Machine-learning estimates, not calculations

crystal; space group; system; method; result
zinc-blende InP; F-43m; nearest-neighbour pair of one F atom in an interstitial position and the C_i defect; ML-estimated HSE06; fixed-charge binding energy for C_i(+2) + F_i(-1) → C_i–F_i(+1) 1.61 eV
SiGe, ordered as zinc blende (the real alloy is random); -; C_Ge-N_Ge complex; ML-HSE06; defect-pair binding energy for C_Ge(0) + N_Ge(-1) → C_Ge–N_Ge(-1) 0.23 eV
monoclinic HfO2; -; nearest-neighbour pair of one W atom in place of a host Hf atom and the Nb_Hf substitutional defect; estimated HSE06; energy released by the reaction Nb_Hf(-1) + W_Hf(-1) → Nb_Hf–W_Hf(-2) -0.12 eV
ceria (CeO2); Fm-3m; Se at a site normally held by O paired with the C_Ce substitutional defect at nearest-neighbour distance; ML-estimated HSE06; binding energy of the neutral pair 2.15 eV
cubic CaF2; -; 1NN complex of the F_i defect with P substituting for F; surrogate HSE06; charge-conserving binding energy for P_F(+4) + F_i(-1) → P_F–F_i(+3) 4.24 eV
3C-SiC; F-43m; substitutional B on the C site directly beside substitutional Au on the C site; estimated HSE06; neutral complex dissociation energy 1.37 eV
wurtzite AlN; -; Se-on-N substitution and Na at an interstitial site side by side; estimated HSE06; charge-neutral pair binding energy 1.23 eV
zinc-blende ZnS; F-43m; Hf substituting for Zn as a nearest neighbour of the La-on-Zn substitution; surrogate HSE06; binding energy (positive if they attract) (Fermi level at the valence band's top) -0.64 eV
theta-Al2O3; C2/m; Li-on-Al substitution directly beside the N_O substitutional defect; surrogate HSE06; binding energy (positive if they attract) (Li_Al(-2) + N_O(-1) → Li_Al–N_O(-3)) -1.7 eV
α-quartz SiO2; -; N_O-N_i complex; surrogate HSE06; stabilization energy of the pair in N_O(0) + N_i(0) → N_O–N_i(0) 2.66 eV
cubic BN; -; potassium interstitial next to interstitial manganese; estimated HSE06; binding energy (attraction positive) for K_i(+1) + Mn_i(+3) → K_i–Mn_i(+4) -1.54 eV
zinc-blende AlAs; -; nearest-neighbor pair of a Mn interstitial and interstitial C; estimated HSE06; binding energy (positive if they attract) (between neutral defects) 1.89 eV
rhombohedral perovskite LaAlO3; -; complex of Re in place of one La atom and Se on the O site; surrogate HSE06; pair binding energy at total charge +6 -0.32 eV
rutile germanium dioxide; P4_2/mnm; Al at the Ge position neighboring a vanadium interstitial; surrogate DFT-HSE06; binding energy (positive if bound) for neutral defects 3.91 eV
silicon; -; Cr atom at an interstitial site beside a Te_Si substitution; surrogate HSE06; defect-pair binding energy for Te_Si(0) + Cr_i(0) → Te_Si–Cr_i(0) 0.75 eV
C; Fd-3m; complex of chlorine at a carbon site and a Lu_C substitution; estimated HSE06; neutral complex dissociation energy 4.76 eV